formula & symmetry & theory & remark & result \\
\hline
(11-21) ordered BeTe0.8S0.2 surface & P3m1 & ML-r2SCAN+rVV10 & - & surface formation energy 0.6 J m-2 \\
Co3Li4MgO8 & C2/m & ML-r2SCAN+U & - & hole effective mass mp* 4 m0 \\
(10-10) C3TaV2 surface & P-6m2 & ML-r²SCAN & - & surface formation energy 2.5 J m-2 \\
C18H16N4O2S & P1 & ML-r2SCAN+rVV10 & - & modulus of rigidity 5 GPa \\
a-SnO1.45N0.36 in contact with ML WS2 & - & ML-r2SCAN with hybrid band edges & a learned potential made the glass; this method failed a lab check & band offset CBM(Sn1O1.45N0.36) − CBM(WS2) -0.9 eV \\
BrI5Na6 & C2/m & ML-r2SCAN+rVV10 & - & electron effective mass 0.3 m0 \\
CsRbSnSe3 & C2/m & ML-r²SCAN & - & average lattice thermal conductivity κL at room temperature without isotope scattering (Boltzmann transport equation, r2SCAN) 0.3 W/(m K) \\
NbSe2/ML GeS & - & ML-r2SCAN+rVV10 with HSE06 band edges & this method failed a lab check & Schottky barrier height for electrons 2.1 eV \\